Machine-learning estimates for known or invented materials (not calculations).

We ran ML-r2SCAN with HSE06 band edges on ruthenium substituting for oxygen in monazite-type VLaO$_4$ (in the growth limit that most favours this defect) (remark: further charges may be stable) and found that its formation energy with the Fermi level at midgap is 2.7 eV.

When an interstitial hydrogen atom in MgSrSbF (P4/nmm) (in the growth limit that most favours this defect) is calculated with ML-r2SCAN with HSE06 band edges (remark: further charges may be stable), the formation energy with the Fermi level at midgap is 1.6 eV.

We ran ML-r2SCAN+rVV10 with HSE06 band edges on indium substituting for cadmium in MgCd$_3$Se$_4$ (magnesium cadmium selenide) (P$\bar{4}$3m) (in the growth limit that most favours this defect) (remark: further charges may be stable) and found that its formation energy with the Fermi level at midgap is -0.4 eV.

We ran ML-r2SCAN with HSE06 band edges on a strontium vacancy defect in Sr$_2$Ge$_7$O$_{16}$ (P$\bar{4}$b2) (in the growth limit that most favours this defect) (remark: further charges may be stable) and found that its formation energy with the Fermi level at midgap is 3.2 eV.

When an interstitial hydrogen atom in ScHf$_2$O$_8$As (I$\bar{4}$2m) is calculated with an ML model of the study of a defect (r2SCAN, against HSE06's band edges) (remark: further charges may be stable), the mid-gap defect formation energy in the most favourable chemical-potential limit is 1.2 eV.

We ran an ML model of the study of a defect (r2SCAN+rVV10, against HSE06's band edges, with one trapped carrier's self-interaction removed) on rhodium substituting for tin in CaMgSn$_2$N$_4$ (calcium magnesium tin nitride) (R$\bar{3}$m) (remark: further charges may be stable) and found that its mid-gap defect formation energy in the most favourable chemical-potential limit is 1.7 eV.

We ran ML-r2SCAN with HSE06 band edges on an interstitial hydrogen atom in K$_2$TiO$_3$ (potassium titanium oxide) (Cmcm) (in the growth limit that most favours this defect) (remark: further charges may be stable) and found that its formation energy with the Fermi level at midgap is 0.9 eV.

We ran ML-r2SCAN with HSE06 band edges on silicon substituting for gallium in Ga$_4$HgP$_4$Se (R3m) (in the growth limit that most favours this defect) (remark: further charges may be stable) and found that its formation energy with the Fermi level at midgap is 0.5 eV.